Machine-learning estimates for known or invented materials (not first-principles results).

We ran ML-r2SCAN on ScMg2 in #63 and found that its Drude plasma energy ħΩ_p is 3.89 eV.
When the InxGa1−xSb (x = 0.5625)–CdTe heterointerface on a (110) CdSe substrate is calculated with ML-HSE06 + SOC (remark: this method failed a lab check), the hole barrier from In0.5625Ga0.4375Sb into CdTe is 0.69 eV.
When Pd4Pt2In in #12 is calculated with ML-r2SCAN, the Drude plasma energy ħΩ_p is 4.00 eV.
When amorphous SiO2/HfO2 with an oxide layer of 75% Y and 25% Rb is calculated with ML-r2SCAN (remark: a learned potential made the glass; this method failed a lab check; the HfO2 is largely crystalline), the ΔV_th is -0.868 V.
When amorphous S9Si14As9Se68 is calculated with ML-r2SCAN+D3 (remark: a learned potential made the glass), the estimated gap without tail states is 1.93 eV.
We ran ML-r2SCAN on Ga2MnRh in P4/mmm and found that its incompressibility is 133 GPa.
We ran ML-r2SCAN on an amorphous SiO2/HfO2 gate stack with 75% Nd–25% Ag oxide dipole layer (remark: a learned potential made the glass; this method failed a lab check; the HfO2 is largely crystalline) and found that its ΔV_th is -0.780 V.
When KVO3·H2O in Pnma is calculated with ML-PBE0 (remark: without LO-TO splitting), the ω_max(Γ) is 3495 1/cm.